Estimated by a model fitted to DFT

With ML-estimated r²SCAN+rVV10, we obtain for a HfB12(100) [Fm-3m]/SrCO3(101) [Pnma] junction (remark: this method failed a lab check: work of separation) a work of separation of 1.11 J/m².
With ML-estimated r²SCAN+rVV10, we obtain for Fm-3m ScSe(100) on C2/c Cu6Sn5(001) a work of separation of 1.07 J/m².
Calculations on a V5Si3(101) [I4/mcm]/CuInSe2(101) [I-42d] junction with ML-estimated r²SCAN+rVV10 (remark: this method failed a lab check: work of separation) yield a work of separation of 2.43 J/m².
Calculations on a RuAl(111) [Pm-3m]/PtSi(011) [Pnma] junction with ML-estimated r²SCAN+rVV10 yield a work of separation of 4.82 J/m².
With ML-estimated r²SCAN+rVV10, we obtain for an AgYTe2(100) [P-421m]/SnTe(100) [Fm-3m] junction a work of separation of 0.55 J/m².
Calculations on a SrTiO3(100) [Pm-3m]/MgGeP2(001) [I-42d] junction with ML-estimated r²SCAN+rVV10 yield a work of separation of 1.26 J/m².
With ML-estimated r²SCAN+rVV10, we obtain for a CdS(110) [F-43m]/Bi12GeO20(110) [I23] junction a work of separation of 0.51 J/m².
With ML-estimated r²SCAN+rVV10, we obtain for a ThSe2(001) [Pnma]/Rb2Se3(110) [Cmc21] junction a work of separation of 0.81 J/m².